| formula | symmetry | system | functional | ΔM_tot per vacancy [Bohr magnetons] |
|---|---|---|---|---|
| TaGaO₄ | Cmmm, #65 | neutral oxygen vacancy | ML-r2SCAN meta-GGA | 0.006 |